| compound | symmetry | system | functional | remark | result |
|---|---|---|---|---|---|
| amorphous SiO2/HfO2 with an oxide layer of 50% P and 50% La | - | - | ML-r2SCAN | a learned potential made the glass; this method failed a lab check; the HfO2 is largely crystalline | V$_{t}$ shift -0.49 V |
| HfNi$_{45}$Sb$_{5}$Zn$_{12}$Zr | P$\bar{4}$2m, No. 111 | - | ML-r2SCAN | - | ω$_{p}$ 2.3 eV |
| Be$_{12}$O$_{15}$Sn$_{2}$ | P3m1, No. 156 | point defect N$_{O}$ | ML-HSE06 | further charges may be stable | acceptor ionization energy (1-/0) 0.8 eV |
| Y6Hf6P11 | Cm | - | ML-r²SCAN+rVV10 | - | formation energy per atom -1.6 eV atom⁻¹ |
| PRuZn | P4/nmm, No. 129 | - | ML-HSE06 | - | estimated energy band gap 0.0 eV |
| BaLa$_{2}$Zn$_{2}$ | P4/mbm, No. 127 | - | ML-r2SCAN | - | K$_{0}$ 31 GPa |
| ML WS$_{2}$ in contact with RhTe$_{2}$ | - | - | ML-r²SCAN+rVV10 with HSE06 band edges | this method failed a lab check | n-type Schottky barrier 1.1 eV |
| amorphous La–Ti–O–N (31.4 at.% La, 7.9 at.% Ti, 56.5 at.% O and 4.3 at.% N) | - | - | ML-r2SCAN | a learned potential made the glass | static k value 26 |
| antiperovskite InNTi$_{3}$(100) | - | - | ML-r2SCAN | - | surface energy γ 1.7 J/m² |
| RuAl contact to AlGaN$_{2}$ (000$\bar{1}$) | - | - | ML-r2SCAN | - | γ$_{int}$ 2.3 J/m² |
| Y$_{2}$WO$_{6}$ (yttrium oxytungstate) | P4$_{2}$/mnm, No. 136 | (100) facet | ML-r²SCAN+rVV10 | - | surface energy γ 1.3 J/m² |
| Ge$_{2}$In$_{2}$Zr$_{5}$(010) | Pnma, No. 62 | - | ML-RPBE | - | ΔE_H (RPBE) -0.8 eV |
| YPd$_{3}$ contact to Si (110), with interfacial H | - | - | ML-r²SCAN with HSE06 band edges | this method failed a lab check | n-type Schottky barrier 0.6 eV |
| Na2MgSnSi4O12 | Pnnm | - | ML-r2SCAN | - | electron effective mass m* 0.5 m0 |
| NH4Sm(C2O4)(SO4)·H2O | P21/c | - | ML-r²SCAN+rVV10 | 4f levels left out | estimated energy band gap 3.9 eV |
| CsO$_{16}$V$_{7}$ | P$\bar{4}$, No. 81 | neutral point defect v$_{O}$, O-rich limit | ML-r2SCAN | - | ΔE$_{f}$ 3.2 eV |